* CaGa4Al (P6/mmm): ML-DFT (r2SCAN) bulk over shear modulus 3.42
* Y3Pt2P4 (C2/m): ML-DFT (r2SCAN) bulk over shear modulus 2.14
* LaMgCuZn (F-43m): ML-DFT (r2SCAN) bulk over shear modulus 2.48
* WFe5Zn4 (P4/mmm): ML-DFT (r2SCAN) bulk over shear modulus 2.41
* PdMgTe2 (P4/mmm): ML-DFT (r2SCAN) bulk over shear modulus 2.26
* Pr2Tl2Fe2Pd2Rh (P4/mmm): ML-DFT (r2SCAN) bulk over shear modulus 3.20
* Al4Zn16SiAu (Cmmm): ML-DFT (r2SCAN) bulk over shear modulus 2.80
* YScAs2O8 (I-4m2): ML-DFT (r2SCAN) bulk over shear modulus 2.27
* Nb3RhNi2 (Imm2): ML-DFT (r2SCAN) bulk over shear modulus 3.47
* Rh2Cd3Tl2Tb3La4 (P-62m): ML-DFT (r2SCAN) bulk over shear modulus 2.50
* Ag2MgY3 (P4/mmm): ML-DFT (r2SCAN) bulk over shear modulus 2.17
* W3Cr2Se3O24 (P21/c): ML-DFT (r2SCAN) bulk over shear modulus 1.190
* ZnNi4Y2Si3 (P4/mmm): ML-DFT (r2SCAN) bulk over shear modulus 2.39
* ZnAgPO4 (P21): ML-DFT (r2SCAN) bulk over shear modulus 3.63
* Co2Th2Ho3Y9 (C2/m): ML-DFT (r2SCAN) bulk over shear modulus 1.90
* PdCrTi2 (P4/mmm): ML-DFT (r2SCAN) bulk over shear modulus 2.54
* Sc2SF4 (R-3m): ML-DFT (r2SCAN) bulk over shear modulus 2.32
* Cu2Mn3Ca (P6/mmm): ML-DFT (r2SCAN) bulk over shear modulus 1.67
* LaSrGe12F3 (I4/mmm): ML-DFT (r2SCAN) bulk over shear modulus 1.58
* Ga2La6ON (Fm-3m): ML-DFT (r2SCAN) bulk over shear modulus 1.63
* NiZn2 (Cmcm): ML-DFT (r2SCAN) bulk over shear modulus 2.62
* Au10Co9Ga6Zn6La6 (Cm): ML-DFT (r2SCAN) bulk over shear modulus 3.19
* SnCuBa6 (P-31c): ML-DFT (r2SCAN) bulk over shear modulus 1.66
* Ca2PdAs2 (P63mc): ML-DFT (r2SCAN) bulk over shear modulus 2.38